interface between Mo3Si and diamond(110)
functional: ML-r2SCAN
interface energy: 4.15 J/m²

Eu2O3 (Pnma), (101)-oriented surface, from the bulk band edges
functional: ML-r2SCAN
ionization energy: 4.55 eV

interface between IrO2 and AlP(110)
functional: ML-r2SCAN
interface energy: -5.02 J/m²

Bi3GaTe6 (P31m), lead substitutional on bismuth, in the growth that favours it most
functional: ML-r2SCAN+rVV10 with HSE06 band edges
remark: further charges may be stable
formation energy with Fermi level in mid gap: 0.18 eV

Sr3AlBiO6 (R-3c)
functional: ML-r2SCAN
static dielectric constant: 20.1

TiMoSb (P-62m)
functional: ML-r2SCAN
estimated band gap: 0.00 eV

Mg3Sc3Al2Cu (P-62m)
functional: ML-r2SCAN
estimated band gap: 0.00 eV

SiO2/HfO2 (amorphous, oxide dipole layer with Mg/P = 50/50)
functional: ML-r2SCAN
remark: a learned potential made the glass; this method failed a lab check; the HfO2 is largely crystalline
threshold shift: -0.319 V